Machine-learning estimates, not calculations

With ML-r2SCAN+rVV10, we obtain for Au(111) covered by Ni₃Si(100) a W_sep of 3.6 J m⁻².
Calculations on Mo₂B(001) covered by TmMg(100) with ML-r2SCAN+rVV10 yield a W_sep of 3.9 J m⁻².
With ML-r2SCAN+rVV10, we obtain for B₆As(10-11) covered by PdCoO₂(01-12) (remark: this method failed a lab check: work of separation) a W_sep of 2.4 J m⁻².
With ML-r2SCAN+rVV10, we obtain for ZnO(10-10) covered by MgPd(100) (remark: this method failed a lab check: work of separation) a W_sep of 1.8 J m⁻².
Calculations on P41212 SiO2(101) on I-42d CuBS2(103) with ML-r2SCAN+rVV10 yield a W_sep of 1.9 J m⁻².
With ML-r2SCAN+rVV10, we obtain for cubic GaN(110) covered by WSe₂(0001) a W_sep of 0.4 J m⁻².
With ML-r2SCAN+rVV10, we obtain for R3m NiS(11-20) on Fm-3m CdO(100) (remark: this method failed a lab check: work of separation) a W_sep of 0.6 J m⁻².
With ML-r2SCAN+rVV10, we obtain for In(101) on Ti-ended Ti2SnC(0001) (211 MAX structure) (remark: this method has passed no lab check, and failed one on pairs that react) a W_sep of 3.1 J m⁻².
With ML-r2SCAN+rVV10, we obtain for tetragonal MoO₂(100) covered by Co₂FeAl(100) a W_sep of 2 J m⁻².
With ML-r2SCAN+rVV10, we obtain for TlF(100) covered by Sc₂S₃(001) a W_sep of 0.3 J m⁻².
Calculations on PbTi₃O₇(001) covered by Cu(111) with ML-r2SCAN+rVV10 (remark: this method failed a lab check: work of separation) yield a W_sep of 1 J m⁻².
With ML-r2SCAN+rVV10, we obtain for P63/mmc Mg(10-10) on Pm-3m LaZn(100) a W_sep of 1.8 J m⁻².